Machine-learning estimates, not calculations

I4/mmm In(001) on F-43m InP(100) / ML-r2SCAN+rVV10 (remark: this method failed a lab check: work of separation) / work of separation per unit area: 1.21 J/m2
P6_3/mmc Ru(10-11)/P-4m2 Si3Ge(112) [diamond structure (110)] interface / ML-r2SCAN+rVV10 (remark: this method failed a lab check: work of separation) / work of separation per unit area: 4.14 J/m2
I4_1/amd YSi2(001)/I-4 ZnAl2Se4(100) interface / ML-r2SCAN+rVV10 (remark: this method failed a lab check: work of separation) / work of separation per unit area: 0.55 J/m2
Pm-3m Ni3Si(110)/I4_1md NbP(001) interface / ML-r2SCAN+rVV10 / work of separation per unit area: 5.23 J/m2
Pbcm PbO(100)/R-3 MgPdF6(01-12) interface / ML-r2SCAN+rVV10 / work of separation per unit area: 0.61 J/m2
Fm-3m NdSe(100)/P6_3/mmc Ti2GaN(0001) interface / ML-r2SCAN+rVV10 / work of separation per unit area: 2.13 J/m2
P6_3/mmc Zn(0001)/P4/mcc NbTe4(100) interface / ML-r2SCAN+rVV10 / work of separation per unit area: 0.5 J/m2
Pm-3m NiAl(110)/P4/nmm LaOF(101) interface / ML-r2SCAN+rVV10 (remark: this method failed a lab check: work of separation) / work of separation per unit area: 0.99 J/m2
F-43m ZnSe(100) on Fm-3m K2Te(110) / ML-r2SCAN+rVV10 / work of separation per unit area: 0.71 J/m2
Fm-3m Cu(100) on I4/mmm VNi3(101) / ML-r2SCAN+rVV10 / work of separation per unit area: 4.06 J/m2
Im-3m W(100)/P6_3/mmc Mg(0001) interface / ML-r2SCAN+rVV10 / work of separation per unit area: 3 J/m2
P-1 HfZrO4(001) [baddeleyite (001)]/Fm-3m SrO(100) interface / ML-r2SCAN+rVV10 / work of separation per unit area: 1.58 J/m2
P-3m1 ZrTe2(0001)/R-3m RbDyO2(0001) interface / ML-r2SCAN+rVV10 (remark: this method failed a lab check: work of separation) / work of separation per unit area: 0.36 J/m2
Fd-3m Bi2Ir2O7(100)/Pnma TlF3(101) interface / ML-r2SCAN+rVV10 (remark: this method failed a lab check: work of separation) / work of separation per unit area: 1.88 J/m2
Fm-3m CoSi2(110)/P6_3/mmc Mg(10-10) interface / ML-r2SCAN+rVV10 / work of separation per unit area: 2.43 J/m2
I4mm BaSrTi2O6(110) [perovskite (100)]/Pa-3 FeS2(100) interface / ML-r2SCAN+rVV10 / work of separation per unit area: 0.8 J/m2
Pm-3m SrMg(100)/P6_3/mmc Co(0001) interface / ML-r2SCAN+rVV10 / work of separation per unit area: 2.47 J/m2
P6_3/mmc MnAs(10-11)/P2/c InNbO4(010) interface / ML-r2SCAN+rVV10 (remark: this method failed a lab check: work of separation) / work of separation per unit area: 1.01 J/m2
Pm-3m Ba3SnO(100)/P6/mmm YSi2(10-10) interface / ML-r2SCAN+rVV10 / work of separation per unit area: 1.39 J/m2
Pm-3m SmRh(111)/P3_121 GaPO4(0001) interface / ML-r2SCAN+rVV10 (remark: this method failed a lab check: work of separation) / work of separation per unit area: 3.25 J/m2
I4/mmm VNi3(001)/Fd-3m MgSc2S4(100) interface / ML-r2SCAN+rVV10 (remark: this method failed a lab check: work of separation) / work of separation per unit area: 1.9 J/m2
I-43m Li3NbO4(100) on Pnma SrZrO3(010) / ML-r2SCAN+rVV10 / work of separation per unit area: 1.76 J/m2
P6_3/mmc Ru(10-11)/Pm-3m TmAu(110) interface / ML-r2SCAN+rVV10 / work of separation per unit area: 3.94 J/m2
Fm-3m NaH(100)/R-3 La4Ti3O12(10-14) interface / ML-r2SCAN+rVV10 / work of separation per unit area: 0.66 J/m2
Fm-3m Rh(100) on I-4 ZnGa2Te4(100) / ML-r2SCAN+rVV10 (remark: this method failed a lab check: work of separation) / work of separation per unit area: 2.32 J/m2
P2_12_12 Pd7Se4(110)/Cmc2_1 SrBi2Ta2O9(110) interface / ML-r2SCAN+rVV10 (remark: this method failed a lab check: work of separation) / work of separation per unit area: 1.1 J/m2
Au(001)/WO3(−101) interface / ML-r2SCAN+rVV10 (remark: this method failed a lab check: a work of adhesion's change between two substrates) / interface separation energy: 0.48 J/m2
P63/mmc TiSe(10-10) on Pnma SrIn2O4(001) / ML-r2SCAN+rVV10 (remark: this method failed a lab check: work of separation) / work of separation per unit area: 1.12 J/m2
P2_1/c Co2Al9(001)/Fm-3m TiN(100) interface / ML-r2SCAN+rVV10 / work of separation per unit area: 1.97 J/m2
P-3m1 PtSe2(0001)/F-43m GaP(111)A interface / ML-r2SCAN+rVV10 (remark: this method failed a lab check: work of separation) / work of separation per unit area: 0.63 J/m2
Pm-3m VTc(111)/R-3m NaRhO2(10-14) interface / ML-r2SCAN+rVV10 (remark: this method failed a lab check: work of separation) / work of separation per unit area: 2.92 J/m2
Pm-3m HfRu(111) on Fm-3m ZrB12(111) / ML-r2SCAN+rVV10 / work of separation per unit area: 5.32 J/m2